## C5N4 (space group R3c)
ML-DFT-r2SCAN results
electronic dielectric permittivity εel (r2SCAN meta-GGA): 2.35

## Na20Sn9Pt6O40 (space group C2/m)
ML-DFT-r2SCAN results
electronic dielectric permittivity εel (r2SCAN meta-GGA): 3.76

## thallium calcium selenide Tl2CaSe2 (space group R-3m)
ML-DFT-HSE06 results
electronic dielectric constant: 7.63

## GeV3O9 (space group C2/m)
ML-r2SCAN+U and HSE06 results
electronic dielectric constant: 4.53